Rough figures, taken from calculations and perturbed at random.

The approximate HSE06 + SOC value of the hole barrier from the first layer into the second for the junction between Si0.71875Ge0.25Sn0.03125 and Sn0.0625Si0.9375 (substrate: Si(110)) is -0.1 eV.
The approximate HSE06 + SOC functional places the hole barrier from the first layer into the second for the junction between In0.1875Al0.8125As0.5P0.5 and AlP0.5625As0.4375 (substrate: AlAs0.5625P0.4375(001)) at 0.1 eV.
Approximate dielectric-dependent hybrid + SOC puts the hole barrier from the first layer into the second for K0.5Ag0.5TaO3/La0.5Bi0.5GaO3 on K0.5Ag0.5TaO3(001) at about -0.41 eV.
The hole barrier from the first layer into the second that approximate HSE06 + SOC assigns to In0.5625Al0.1875Ga0.25As/In0.5625Ga0.4375As0.9375Sb0.0625 on AlAs0.4375Sb0.5625(001) is about -0.1 eV.
Turning to the junction between β-AlGaO3 and β-Ga1.5Al0.5O3 (substrate: β-Al1.5In0.25Ga0.25O3(010)) (remark: this method failed a lab check: barrier for holes), the approximate dielectric-dependent hybrid + SOC hole barrier from the first layer into the second amounts to -0.23 eV.
For the junction between Ga0.6875In0.3125P and GaP0.3125As0.6875 (substrate: GaAs(001)), we find the approximate HSE06 + SOC hole barrier from the first layer into the second to be about -0.4 eV.
